This document contains no calculations or measurements, only machine-learned estimates of what each named method would give. Some random noise has been added.

For reference, the ML-estimated HSE06 binding energy (separated minus paired, all defects neutral) for zircon, ZrSiO4 with Sn at a site normally held by Si sitting right next to B at an interstitial site is 1.71 eV.
Turning to baddeleyite-type ZrO2(111) coated with Ir(111), with 3.0e14 atoms/cm² of Si at the boundary (remark: not checked against measurements), the ML-estimated r2SCAN relaxed separation work (lower of the values for leaving the impurity on the film or on the substrate) amounts to about 0.54 J/m².
Going by ML-estimated r2SCAN+rVV10, the impurity-modified work of separation for the Pd(111)-on-C-ended tungsten carbide-type WC(0001) interface carrying a sheet density of 6.8e14 B atoms per cm² (remark: this method has passed no lab check, and failed one on pairs that react) should be 2.23 J/m2.
Based on ML-estimated HSE06, the capture energy (drop in energy on adding one neutral interstitial to the neutral cluster) for one C atom in an interstitial position added to a single C2V defect in Ge is estimated at about 4.8 eV.
Density functional theory with ML-estimated r2SCAN puts the segregation energy (dopant energy at the best interface site minus that inside the semiconductor) for the P-on-Si substitution at the PdGa5/Si(110) interface (remark: an idealized interface) at -0.8 eV.
The value we adopt for the ML-estimated HSE06 binding energy (energy released when two neutral defects form a neutral pair) of a vacant O site with B occupying one Sn site as its nearest neighbour in SnO is 1.02 eV.
ML-estimated r2SCAN+rVV10 puts the work of separation for the Re(0001)/Ta-ended CuAl2-type Ta2B(001) interface with 13.0 atoms of Cl per square nanometre (remark: this method has passed no lab check, and failed one on pairs that react) at 1.47 J/m².
We consider a defect pair in Ge with one F atom in an interstitial position next to the Li interstitial, for which the ML-estimated HSE06 pair stabilization energy (energy saved by combining two neutral defects into a neutral complex) is 1.36 eV.
The ML-estimated HSE06 functional places the defect binding energy (pair and separate parts all uncharged, positive means bound) for Sn on the Ga sublattice next to the P-on-Sb substitution in zinc-blende GaSb at 0.3 eV.
Using ML-estimated HSE06, we find that the binding energy (energy released when two neutral defects form a neutral pair) for the first-neighbour pair formed by one Ta atom in place of a host Ge atom and N on the Ge sublattice in germanium is about 2.6 eV.
For the segregation energy (minimum dopant energy over interface sites minus its energy within the semiconductor) for Mg at a site normally held by Si where Mg meets Si(001) (remark: an idealized interface), the ML-estimated r2SCAN value is -2.4 eV.
Q: What is the ML-estimated r2SCAN relaxed film-substrate work of separation for Pd(001) deposited over 8.5e14 S atoms per square centimetre on tugarinovite-type MoO2(100) (remark: not checked against measurements)? A: about 0.6 J/m2.
